Surrogate-model predictions

compound; symmetry; case; functional; remark; result
monoclinic hafnium oxide; -; vanadium at an interstitial site neighboring sodium at an interstitial site; ML-estimated HSE06; shallow levels aren't counted; trap level Et − Ev (0/-) 5.32 eV
4H-silicon carbide; -; zinc diffusing interstitially, singly positive; surrogate HSE06; -; migration barrier 1.2 eV
GaN (gallium nitride); -; nitrogen–vacancy defect pair (N_i–V_Ga); ML-predicted HSE06; shallow levels aren't counted; trap level Et − Ev (2+/+) 0.73 eV
Si (silicon); -; hydrogen–manganese defect pair (H_i–Mn_Si); surrogate HSE06; -; pair binding energy (neutral defects, isolated defects minus complex) 1.43 eV
h-BN; P63/mmc; Ga on B's site next to interstitial Co; surrogate HSE06; shallow levels aren't counted; trap level Et − Ev (+/0) 3.09 eV